We used a machine-learned model to estimate what the named method would give for every value below; these are not calculations or measurements. Some random noise has been added.

Note that the ML-predicted DFT (r2SCAN) dopant segregation energy (best interface site relative to the semiconductor interior, negative if the interface is preferred) for one Zn atom in an interstitial position placed at the Lu<sub>3</sub>Si<sub>5</sub> (AlB2 type with ordered vacancies)-on-germanium (111) interface (remark: an idealized interface) is -1.8 eV.
ML-predicted DFT (r2SCAN) predicts the segregation energy (final minus initial energy as the dopant leaves the semiconductor interior for the best interface site) for Co at an interstitial site placed at the La<sub>0.6</sub>Sc<sub>0.4</sub>O<sub>1.5</sub>-on-SiGe (100) interface (remark: an idealized interface; a learned potential made the glass) to be -1.28 eV.
If ML-predicted DFT (r2SCAN) is used for a single Al atom replacing Si at the palladium (fcc)/silicon (111) interface (remark: an idealized interface), the resulting segregation energy (negative when the best interface site is more stable than a site inside the semiconductor) is -1.6 eV.
We report the ML-predicted DFT (r2SCAN) bulk-to-interface transfer energy (dopant energy at the best interface site minus that in the semiconductor) for Sn on a host lattice site located at the silicon (110)/trimolybdenum silicide boundary (remark: an idealized interface) as -0.68 eV.
Based on ML-predicted DFT (r2SCAN), the dopant segregation energy for an interstitial Ta atom located at the silicon (100)/VIr boundary (remark: an idealized interface) is estimated at -2.3 eV.
Applied to the Ti_i defect where potassium meets silicon (111) (remark: an idealized interface), ML-predicted DFT (r2SCAN) gives the segregation energy per dopant atom as about -1.7 eV.
In the case of a substitutional Si atom at the boundary between germanium (110) and a film of Hf<sub>3</sub>Ge<sub>2</sub> (remark: an idealized interface), the dopant segregation energy (best interface site relative to the semiconductor interior, negative if the interface is preferred) from ML-predicted DFT (r2SCAN) is -0.47 eV.
For the segregation energy (minimum dopant energy over interface sites minus its energy within the semiconductor) of an extra Cu atom between lattice sites where lead (fcc) meets silicon (111) (remark: an idealized interface), ML-predicted DFT (r2SCAN) yields -1.2 eV.
If ML-predicted DFT (r2SCAN) is used for Se on the Si sublattice in the interfacial region of tin/silicon (110) (remark: an idealized interface), the resulting segregation energy (minimum dopant energy over interface sites minus its energy within the semiconductor) is -1.87 eV.
Checked the ML-predicted DFT (r2SCAN) segregation energy (negative when the best interface site is more stable than a site inside the semiconductor) for B on a host lattice site at the YPb<sub>3</sub>/germanium (100) interface (remark: an idealized interface) and got -0.8 eV.
Question: For osmium on silicon (111) with Al substituting for Si at the interface (remark: an idealized interface), what is the dopant segregation energy (positive if the dopant prefers the semiconductor interior to every interface site) in ML-predicted DFT (r2SCAN)? Answer: -1.2 eV.
Density functional theory with ML-predicted DFT (r2SCAN) puts the interfacial dopant segregation energy for an interface between zirconium (hcp) and germanium (111) containing the Ti interstitial (remark: an idealized interface) at -3.05 eV.
